Neural-network predictions for known or invented materials

| compound | space group | case | method | remark | result |
|---|---|---|---|---|---|
| cubic BaTe (100) grown on hexagonal WC (10-11), fit 3 | - | - | ML-r²SCAN+rVV10 | this method failed a lab check | W_sep 1.4 J/m2 |
| AgPtO(AsO4) | C2/m | - | ML-DFT-r2SCAN | - | elastic shear modulus 35 GPa |
| interface of SrSn0.75Ti0.25O3 with La0.5Bi0.5Al0.25Sc0.75O3, strained to SrTiO3 (001) | - | - | an ML model of a dielectric-dependent hybrid+SOC | this method failed a lab check | valence band offset (SrSn0.75Ti0.25O3 relative to La0.5Bi0.5Al0.25Sc0.75O3) -1.3 eV |
| YNi3 on top of AlGaN2 (10-10) | - | - | ML-DFT-r2SCAN | - | interfacial energy 0.7 J/m2 |
| interface of Hg0.5Zn0.3125Mg0.1875S with Al0.9375Ga0.0625As0.875P0.125, strained to Ge (110) | - | - | ML-HSE06+SOC | this method failed a lab check | conduction band offset (Al0.9375Ga0.0625As0.875P0.125 relative to Hg0.5Zn0.3125Mg0.1875S) 1.0 eV |
| monoclinic ytterbium copper germanide Yb2CuGe6 | C2/m | (001)-oriented surface | ML-DFT-r2SCAN | - | vacuum work function 4.6 eV |
| hexagonal yttrium palladium aluminum germanide Y3PdAl3Ge2 | P-62m | (11-21)-oriented surface | ML-DFT-r2SCAN | - | vacuum work function 3.8 eV |
| cubic CrN (100) grown on cubic MgAg (110) | - | - | ML-r²SCAN+rVV10 | this method failed a lab check | W_sep 1.5 J/m2 |
| monoclinic ordered Cs1.5Na0.5NpS3 | C2/m | (20-1)-oriented surface | ML-r²SCAN+rVV10 | - | IP 2.7 eV |
| tetragonal lanthanum zinc gallium arsenide La9Zn6Ga8As4 | P-4 | - | ML-DFT-r2SCAN | - | plasma energy 1.9 eV |
| monoclinic lanthanum iridium silicide LaIr6Si4 | P2/m | - | ML-DFT-r2SCAN | - | elastic shear modulus 112 GPa |
| monoclinic LiDyW2O8 (lithium dysprosium double tungstate) | P2/c | - | ML-DFT-r2SCAN | - | effective hole mass 3 m_e |
| triclinic Bi3Te2Cl10 | P-1 | Cl vacancy | ML-r²SCAN+rVV10 with HSE06 band edges | further charges may be stable | transition level ε(0/1−) measured from the VBM 1.5 eV |
| interface of In0.3125Ga0.6875As0.0625Sb0.9375 with InAs, strained to GaSb (001) | - | - | ML-HSE06+SOC | this method failed a lab check | conduction band offset (InAs relative to In0.3125Ga0.6875As0.0625Sb0.9375) -0.7 eV |
| orthorhombic bismuth yttrium sulfide BiYS3 | Pnma | - | ML-r²SCAN+rVV10 | - | K0 53 GPa |
| cubic MnAl5Ag4TeSe9 | F-43m | - | ML-DFT-r2SCAN | - | plasma energy 1.5 eV |
| hexagonal CuScO2 (copper scandium oxide) | P6_3/mmc | H interstitial defect | ML-DD-RSH-CAM | further charges may be stable | transition level ε(0/1−) measured from the VBM 2.8 eV |
| interface of KTaO3 with Ca0.5Pb0.5SnO3, strained to CaTiO3 (001) | - | - | an ML model of a dielectric-dependent hybrid+SOC | this method failed a lab check | conduction band offset (Ca0.5Pb0.5SnO3 relative to KTaO3) 0.8 eV |
| ML MoS2/W (111) interface | - | - | ML-r²SCAN+rVV10 with HSE06 band edges | this method failed a lab check | n-type Schottky barrier height 0.7 eV |
| a-Ge8Si5Sb24S63 (at.%) | - | - | an ML model of a learned potential | - | density (d) 3.3 g cm⁻³ |
| a-(Al2O3)0.25(SnO2)0.5(WO3)0.25 | - | - | ML-r²SCAN+rVV10 | a learned potential made the glass | ΔE_form -2.4 eV atom⁻¹ |
| tetragonal Sr3Sc2O5Te | P4/mmm | (001)-oriented surface | ML-DFT-r2SCAN | - | IP 6.1 eV |
| tetragonal ScIn8Ni5Bi4Pd15 | P4mm | - | ML-DFT-r2SCAN | - | elastic shear modulus 33 GPa |
| Li2BiTe3 | P-1 | - | ML-G0W0 with spin-orbit coupling | - | estimated E_gap 1.0 eV |